Machine-learning estimates, not calculations

Compound, Method, Remark, Work of separation [J/m^2]
ThCl4(100)/Se(10-10) stack, surrogate r²SCAN+rVV10, -, 0.2
TmIn3(111)/K2S3(110) stack, surrogate r²SCAN+rVV10, this method failed a lab check: work of separation, 0.6
TmTl(111)/RbDyO2(0001) stack, surrogate r²SCAN+rVV10, this method failed a lab check: work of separation, 0.4
TiH2(101)/hexagonal GaN(10-10) stack, surrogate r²SCAN+rVV10, this method failed a lab check: work of separation, 2.5
P4/mmm K2PtCl4(001) on Pn-3m Ag2O(110), surrogate r²SCAN+rVV10, -, 0.8
I-43d Cu15Si4(110) on Pm-3m PrHg(110), surrogate r²SCAN+rVV10, -, 2.4
K(110)/LaInO3(100) interface, surrogate r²SCAN+rVV10, this method failed a lab check: a work of adhesion's change between two substrates, 0.9
P4/mbm Mo3B2(110) on I4/mcm Co2B(101), surrogate r²SCAN+rVV10, -, 5.3
CuAu(101)/Zr-terminated SrZrO3(101) interface, surrogate r²SCAN+rVV10, this method failed a lab check: a work of adhesion's change between two substrates, 0.9
Cu3Au(100)/Ag2BaSnSe4(001) stack, surrogate r²SCAN+rVV10, this method failed a lab check: work of separation, 1.6
TiGe2(010)/Ta2Ni(110) stack, surrogate r²SCAN+rVV10, -, 4.4
Ag(111)/NbRh3(100) stack, surrogate r²SCAN+rVV10, -, 3.2
C2/m TiO(201) on I41/amd Mo2N(001), surrogate r²SCAN+rVV10, -, 3.2
Au(111)/Sn-terminated CaSnO3(010) interface, surrogate r²SCAN+rVV10, this method failed a lab check: a work of adhesion's change between two substrates, 1.1
TiSe2(0001)/Rb2P3(111) stack, surrogate r²SCAN+rVV10, this method failed a lab check: work of separation, 0.6
CuAu(101)/Ti-terminated Ti3AlC2(0001) interface, surrogate r²SCAN+rVV10, "this method has passed no lab check, and failed one on pairs that react", 4
TiB2(10-11)/YbPd(110) stack, surrogate r²SCAN+rVV10, -, 2.6
ZnF2(100)/Ag2GeO3(010) stack, surrogate r²SCAN+rVV10, -, 1.1
SrN2O6(110)/Cu2GeSe3(010) stack, surrogate r²SCAN+rVV10, -, 0.3
hexagonal NbN(10-12)/Al(100) stack, surrogate r²SCAN+rVV10, -, 3.3
ErAs(100)/ThO2(110) stack, surrogate r²SCAN+rVV10, this method failed a lab check: work of separation, 1
P42/mnm IrO2(100) on Ccce AuSn4(001), surrogate r²SCAN+rVV10, -, 2
Os(0001)/BaWO4(101) interface, surrogate r²SCAN+rVV10, this method failed a lab check: a work of adhesion's change between two substrates, 0.6
W(110)/VN(110) interface, surrogate r²SCAN+rVV10, "this method has passed no lab check, and failed one on pairs that react", 4.5